CuPdSiTi (space group Immm) by ML-r2SCAN => transport spin polarisation -7 %
Bi$_{2}$RhTi$_{6}$ (space group P$\bar{6}$2m) by ML-r2SCAN => cohesive energy E$_{c}$ 4.52 eV atom⁻¹
Ca4ScO4N (space group I4/mmm) by ML-r2SCAN => maximum polar LO phonon wavenumber 644 1/cm
MoB$_{2}$(01$\bar{1}$2) (rhombohedral MoB$_{2}$ structure) with a TiN(001) overlayer by ML-r²SCAN+rVV10 (remark: this method failed a lab check) => contact angle 73 deg
Hg$_{2}$Ru$_{2}$Se$_{7}$ (space group Fd$\bar{3}$m) by ML-r2SCAN => magnon band width 162 meV
Ac$_{2}$HfN$_{2}$S$_{2}$ (space group I4/mmm) by ML-r²SCAN shifted to the HSE06 gap => direct optical absorption coefficient α at λ = 589 nm 1.0 per μm
As$_{2}$AuCu$_{8}$ (space group C2/m) by ML-r2SCAN => visible light transmittance of a 10 nm film 25.1 %
AgMn$_{2}$Ti (space group R3c) by ML-r2SCAN => reflectance (λ = 633 nm) 57.1 %